Machine-learning estimates, not calculations

* Pnma LaFeO3 (100) grown on R-3m NaLuS2 (10-14): ML-predicted r²SCAN+rVV10 interfacial work of separation 0.92 J/m²
* Fd-3m LaRh2 (111) grown on I-42m V3S (101): ML-predicted r²SCAN+rVV10 interfacial work of separation 2.86 J/m²
* Pnnm CrB4 (101) grown on P4/nmm SnO (001): ML-predicted r²SCAN+rVV10 (remark: this method failed a lab check: work of separation) interfacial work of separation 1.58 J/m²
* Pnma SrCaSn (001) grown on R3m ZrCl2 (0001): ML-predicted r²SCAN+rVV10 interfacial work of separation 0.26 J/m²
* Pmmn Cu3Sn (001) grown on I41/amd ThCl4 (101): ML-predicted r²SCAN+rVV10 (remark: this method failed a lab check: work of separation) interfacial work of separation 0.33 J/m²
* P63/mmc CuS (0001) grown on P6/mmm LaCu2 (10-10): ML-predicted r²SCAN+rVV10 interfacial work of separation 3.54 J/m²
* C2/m Nb6C5 (110) grown on F-43m GaAs (111)B: ML-predicted r²SCAN+rVV10 (remark: this method failed a lab check: work of separation) interfacial work of separation 2.45 J/m²
* P63/mmc Ru(0001) on Im-3m Fe(110): ML-predicted r²SCAN+rVV10 interfacial work of separation 5.51 J/m²
* Pnma BaBr2 (100) grown on Fd-3m Gd2Ti2O7 (100): ML-predicted r²SCAN+rVV10 interfacial work of separation 0.8 J/m²
* Fm-3m Pd(100) on C2/m Gd3BiO3(100): ML-predicted r²SCAN+rVV10 (remark: this method failed a lab check: work of separation) interfacial work of separation 2.78 J/m²
* Cmcm Zr3AlN (001) grown on I-42m Ag2BaGeS4 (110): ML-predicted r²SCAN+rVV10 (remark: this method failed a lab check: work of separation) interfacial work of separation 2.21 J/m²
* P63/mcm Zr5Si3 (10-11) grown on R-3m TlBiS2 (10-14): ML-predicted r²SCAN+rVV10 (remark: this method failed a lab check: work of separation) interfacial work of separation 2.76 J/m²
* Pm-3m LaMg (110) grown on Pnma Sr3GeO (100): ML-predicted r²SCAN+rVV10 (remark: this method failed a lab check: work of separation) interfacial work of separation 0.7 J/m²
* Pm-3m TaIr3 (110) grown on P-3m1 Sc2C (01-11): ML-predicted r²SCAN+rVV10 interfacial work of separation 4.12 J/m²
* P6322 Ni3N (0001) grown on Amm2 BaTiO3 (010): ML-predicted r²SCAN+rVV10 (remark: this method failed a lab check: work of separation) interfacial work of separation 1.43 J/m²
* R-3m PdCoO2 (0001) grown on Fm-3m LaMg3 (100): ML-predicted r²SCAN+rVV10 interfacial work of separation 4.9 J/m²
* I4/mmm Ca4Sb2O (001) grown on P42/mnm SnO2 (101): ML-predicted r²SCAN+rVV10 interfacial work of separation 1.58 J/m²
* P6/mmm LaGa2 (10-11) grown on I41/amd Sn (101): ML-predicted r²SCAN+rVV10 interfacial work of separation 1.64 J/m²
* K(110) on Li2O(111) (antifluorite structure): ML-predicted r²SCAN+rVV10 (remark: this method failed a lab check: a work of adhesion's change between two substrates) interfacial work of separation 0.2 J/m²
* P6/mmm YGa2 (10-11) grown on Pm-3m LaAlO3 (110): ML-predicted r²SCAN+rVV10 (remark: this method failed a lab check: work of separation) interfacial work of separation 1.71 J/m²
* P-3m1 BaMg2As2 (10-11) grown on Fm-3m Ar (100): ML-predicted r²SCAN+rVV10 interfacial work of separation 0.11 J/m²
* film of Li (110) on rock salt-structured KCl (001): ML-predicted r²SCAN+rVV10 (remark: this method failed a lab check: a work of adhesion's change between two substrates) interfacial work of separation 0.27 J/m²
* Fd-3m Ti2C (110) grown on P63/mmc NiAs (10-10): ML-predicted r²SCAN+rVV10 interfacial work of separation 3.85 J/m²
* P63mc CdSe (10-10) grown on P-3m1 BaMg2Sb2 (0001): ML-predicted r²SCAN+rVV10 interfacial work of separation 0.69 J/m²
* Pm-3n V3Sb(110) on R-3m PtCoO2(0001): ML-predicted r²SCAN+rVV10 interfacial work of separation 7.22 J/m²
* Pm-3m TaIr3 (110) grown on P213 PdGa (110): ML-predicted r²SCAN+rVV10 interfacial work of separation 4.52 J/m²
* film of K (110) on rutile-structured ZnF2 (110): ML-predicted r²SCAN+rVV10 (remark: this method failed a lab check: a work of adhesion's change between two substrates) interfacial work of separation 0.84 J/m²
* Pmmn Ag3Sn(001) on P42/mmc PtS(110): ML-predicted r²SCAN+rVV10 (remark: this method failed a lab check: work of separation) interfacial work of separation 1.75 J/m²
* Pnma SrCaGe(100) on P-3m1 MgBe2N2(0001): ML-predicted r²SCAN+rVV10 interfacial work of separation 0.44 J/m²
* Pnma GdScO3(100) on F-43m AlSb(110): ML-predicted r²SCAN+rVV10 interfacial work of separation 1.09 J/m²
* P63/mmc NbSe2 (0001) grown on Pnnm OsAs2 (010): ML-predicted r²SCAN+rVV10 (remark: this method failed a lab check: work of separation) interfacial work of separation 0.66 J/m²
* Pm-3m BaSnO3 (110) grown on R-3m KNdS2 (10-14): ML-predicted r²SCAN+rVV10 interfacial work of separation 1 J/m²